Crystal  Space group  System  Theory  Remark  Result
Pb3V2O8  C2  -  ML-r²SCAN  -  estimated band-gap energy 3.16 eV
ZnS0.1875Se0.25Te0.5625/Al0.25Ga0.75Sb on In0.25Ga0.75Sb(001)  -  -  ML-HSE06 with spin–orbit coupling  this method failed a lab check  E$_c$(Al$_{0.25}$Ga$_{0.75}$Sb) - E$_c$(ZnS$_{0.1875}$Se$_{0.25}$Te$_{0.5625}$) 0.10 eV
glassy La$_{17}$Se$_{39}$S$_{44}$  -  -  ML-r2SCAN+rVV10  a learned potential made the glass  Young's modulus (Y) 23.0 GPa
Sc2In3  Fdd2  (010) surface  ML-r²SCAN  -  γ$_{surf}$ 1.02 J/m²
ordered CaSe$_{0.25}$S$_{0.75}$  Pm-3m  -  ML-r²SCAN  without LO-TO splitting  ω$_{max}$(Γ) 259 cm^-1
PdTe(10-10) (P6$_3$/mmc)/PdF$_4$(110) (Fdd2) interface  -  -  ML-r2SCAN+rVV10 with HSE06 band edges  this method failed a lab check  electron barrier height 0.81 eV
BL FeNbS$_4$  -  -  ML-r2SCAN+rVV10  this method failed a lab check  W$_{sep}$ 0.349 J/m²
Ti$_4$Co$_3$Pd(11-20)  R-3m  -  ML-GGA-PBEsol  -  γ$_{surf}$ 1.99 J/m²